Estimates for ideal, clean interfaces

compound & functional & remark & result \\
\hline
orthorhombic YScO$_3$(100)/orthorhombic BaSiN$_2$(010) stack & surrogate r²SCAN+rVV10 & - & work of separation (WoS) 0.6 J m⁻² \\
F-43m HfPdSn(100) on P4/nmm BaHCl(001) & surrogate r²SCAN+rVV10 & - & work of separation (WoS) 1 J m⁻² \\
Pm-3m ScPt3(100) on P-3m1 Co2AlSi2(01-11) & surrogate r²SCAN+rVV10 & - & work of separation (WoS) 4.4 J m⁻² \\
hexagonal Ti$_2$AlN(0001)/hexagonal YSi$_2$(10$\bar{1}$1) stack & surrogate r²SCAN+rVV10 & - & work of separation (WoS) 3.5 J m⁻² \\
cubic FeRh(100)/orthorhombic MoP$_2$(010) stack & surrogate r²SCAN+rVV10 & - & work of separation (WoS) 3.4 J m⁻² \\
hexagonal Zn(0001)/hexagonal Ti$_3$Se$_4$(10$\bar{1}$0) stack & surrogate r²SCAN+rVV10 & - & work of separation (WoS) 1.1 J m⁻² \\
tetragonal FeGa$_3$(101)/orthorhombic Ba$_3$P$_4$(100) stack & surrogate r²SCAN+rVV10 & - & work of separation (WoS) 1.7 J m⁻² \\
cubic ErAs(100)/cubic CaS(100) stack & surrogate r²SCAN+rVV10 & this method failed a lab check: work of separation & work of separation (WoS) 1.4 J m⁻² \\
tetragonal Ta$_2$Se(001)/rhombohedral GeTe(11$\bar{2}$0) stack & surrogate r²SCAN+rVV10 & this method failed a lab check: work of separation & work of separation (WoS) 0.4 J m⁻² \\
Im-3m W(100) on Pm-3m TbMg(100) & surrogate r²SCAN+rVV10 & - & work of separation (WoS) 3.5 J m⁻² \\
Al-ended aluminium diboride-structured AlB$_2$(0001) covered by Au(001) & surrogate r²SCAN+rVV10 & this method has passed no lab check, and failed one on pairs that react & interfacial cleavage energy 3.1 J m⁻² \\
hexagonal AlTi$_4$N$_3$(0001)/hexagonal Ta$_3$AlC$_2$(0001) stack & surrogate r²SCAN+rVV10 & - & work of separation (WoS) 5.8 J m⁻² \\
cubic Pd$_3$Sn(111)/hexagonal Pm(0001) stack & surrogate r²SCAN+rVV10 & - & work of separation (WoS) 3.1 J m⁻² \\
Cmcm VB(001) on Pnma Ni2Ge(101) & surrogate r²SCAN+rVV10 & - & work of separation (WoS) 4.6 J m⁻² \\
cubic Nb$_3$Sn(100)/monoclinic InTaO$_4$(110) stack & surrogate r²SCAN+rVV10 & this method failed a lab check: work of separation & work of separation (WoS) 2.5 J m⁻² \\
hexagonal Mg(0001)/hexagonal Hf$_3$Al$_3$C$_5$(0001) stack & surrogate r²SCAN+rVV10 & - & work of separation (WoS) 1.8 J m⁻² \\
tetragonal CuAl$_2$(101)/cubic Ag(110) stack & surrogate r²SCAN+rVV10 & - & work of separation (WoS) 2 J m⁻² \\
hexagonal Ni$_3$N(0001)/cubic Rh(111) stack & surrogate r²SCAN+rVV10 & - & work of separation (WoS) 5.1 J m⁻² \\
orthorhombic TiGe$_2$(001)/tetragonal MnPt(110) stack & surrogate r²SCAN+rVV10 & - & work of separation (WoS) 3.2 J m⁻² \\
P6/mmm TaB2(0001) on Pm-3m ErMg(111) & surrogate r²SCAN+rVV10 & - & work of separation (WoS) 4.4 J m⁻² \\
tetragonal Hf$_3$Ge$_2$(100)/cubic YAg(111) stack & surrogate r²SCAN+rVV10 & - & work of separation (WoS) 2.7 J m⁻² \\
C2/m CoGe(110) on I4/mmm In(101) & surrogate r²SCAN+rVV10 & - & work of separation (WoS) 2.3 J m⁻² \\
orthorhombic ScAlN$_2$(010) [wurtzite (10-10)]/hexagonal BaAgSb(0001) stack & surrogate r²SCAN+rVV10 & - & work of separation (WoS) 0.8 J m⁻² \\
P6422 TaSi2(10-10) on Pm-3m NbIr3(100) & surrogate r²SCAN+rVV10 & - & work of separation (WoS) 5.1 J m⁻² \\